Estimated by a model fitted to DFT

Compound & Theory & Remark & Work of separation [J/m²] \\
\hline
trigonal SiTe2(10-10)/cubic SrTiO3(100) & surrogate r²SCAN+rVV10 & this method failed a lab check: work of separation & 0.38 \\
tetragonal Nb4O5(101)/orthorhombic AgCuS(100) & surrogate r²SCAN+rVV10 & this method failed a lab check: work of separation & 1.82 \\